Estimates for ideal, clean interfaces

* Ce(001)/TiN(001) (rock salt structure) interface: ML-r²SCAN+rVV10 (remark: this method has passed no lab check, and failed one on pairs that react) work of separation 2.2 J m⁻²
* Mo3Ge(100)/Cs2P3(001) interface: ML-r²SCAN+rVV10 (remark: this method failed a lab check: work of separation) work of separation 0.5 J m⁻²
* ThNi2(10-10)/AgGaS2(110) interface: ML-r²SCAN+rVV10 (remark: this method failed a lab check: work of separation) work of separation 2.3 J m⁻²
* Nb(110)/V3S(110) interface: ML-r²SCAN+rVV10 work of separation 3.9 J m⁻²
* Fe(110)/TiO2(101) (rutile structure) interface: ML-r²SCAN+rVV10 (remark: this method failed a lab check: a work of adhesion's change between two substrates) work of separation 2 J m⁻²
* YNiSb(100)/SrSe(100) interface: ML-r²SCAN+rVV10 work of separation 1.4 J m⁻²